Values estimated by a neural network for possibly hypothetical materials (not calculations):

AgBiGe2S6 (#15)
functional: ML-r2SCAN+rVV10
electron effective mass for density of states calculations: 0.92 m_0

CaGeSiO5 (#15)
functional: ML-r2SCAN meta-GGA
electron effective mass for density of states calculations: 0.44 m_0

MnCs2TiH6 (#146)
functional: ML-r2SCAN+U
electron effective mass for density of states calculations: 3.9 m_0

Ca2MgP4 (#10)
functional: ML-r2SCAN meta-GGA
electron effective mass for density of states calculations: 0.86 m_0

BiCd3CrO6 (#160)
functional: ML-r2SCAN meta-GGA
electron effective mass for density of states calculations: 0.43 m_0

BrAsH4 (Cmcm)
functional: ML-r2SCAN meta-GGA
electron effective mass for density of states calculations: 0.64 m_0

BaGa2Al2Se7 (#31)
functional: ML-r2SCAN meta-GGA
electron effective mass for density of states calculations: 0.60 m_0

AgPaSiO5 (#15)
functional: ML-r2SCAN+U
electron effective mass for density of states calculations: 27 m_0

KY5S8 (#12)
functional: ML-r2SCAN+rVV10
electron effective mass for density of states calculations: 1.32 m_0

Rb2TlGaF6 (Fm-3m)
functional: ML-r2SCAN meta-GGA
electron effective mass for density of states calculations: 2.03 m_0

Sr3AsCl3 (#221)
functional: ML-r2SCAN+rVV10
electron effective mass for density of states calculations: 0.93 m_0

TiV2W3O12 (#119)
functional: ML-r2SCAN+U
electron effective mass for density of states calculations: 2.9 m_0

Np8I3BrO8F4 (#99)
functional: ML-r2SCAN+rVV10
electron effective mass for density of states calculations: 3.3 m_0

Cs3MoF8 (#121)
functional: ML-r2SCAN+U
electron effective mass for density of states calculations: 4.3 m_0

MnIn2TeO8 (Cmmm)
functional: ML-r2SCAN+U
electron effective mass for density of states calculations: 4.5 m_0

Tb3Si2O6Br5 (#12)
functional: ML-r2SCAN meta-GGA
electron effective mass for density of states calculations: 2.8 m_0

Cs2PuI6 (#2)
functional: ML-r2SCAN+rVV10
electron effective mass for density of states calculations: 8.3 m_0

Rb2TcCl9 (#189)
functional: ML-r2SCAN meta-GGA
electron effective mass for density of states calculations: 3.8 m_0

ScC10N2H8F3 (#23)
functional: ML-r2SCAN+rVV10
electron effective mass for density of states calculations: 5.2 m_0

C12H8N2O6U (#9)
functional: ML-r2SCAN+rVV10
electron effective mass for density of states calculations: 25.2 m_0

Bi2GeO5 (#15)
functional: ML-r2SCAN meta-GGA
electron effective mass for density of states calculations: 1.28 m_0

CaRaNiF6 (P-31c)
functional: ML-r2SCAN meta-GGA
electron effective mass for density of states calculations: 22.8 m_0

Ga7P7H3Cl3 (#64)
functional: ML-r2SCAN+rVV10
electron effective mass for density of states calculations: 1.07 m_0

BiPS4 (#142)
functional: ML-r2SCAN meta-GGA
electron effective mass for density of states calculations: 1.94 m_0

HfTi2O6 (P321)
functional: ML-r2SCAN+rVV10
electron effective mass for density of states calculations: 7.4 m_0

Cs2KPu3Hg3Se9 (#2)
functional: ML-r2SCAN+rVV10
electron effective mass for density of states calculations: 8.5 m_0

K2SbH5 (#63)
functional: ML-r2SCAN meta-GGA
electron effective mass for density of states calculations: 0.94 m_0

AgPPtS3 (#19)
functional: ML-r2SCAN meta-GGA
electron effective mass for density of states calculations: 1.80 m_0

CsKAgNbS4 (C2/c)
functional: ML-r2SCAN meta-GGA
electron effective mass for density of states calculations: 4.7 m_0

Cd2SbI (#122)
functional: ML-r2SCAN+rVV10
electron effective mass for density of states calculations: 0.092 m_0

SrSnO2 (#61)
functional: ML-HSE06+SOC
electron effective mass for density of states calculations: 1.24 m_0

ScTiO4 (#12)
functional: ML-r2SCAN meta-GGA
electron effective mass for density of states calculations: 4.4 m_0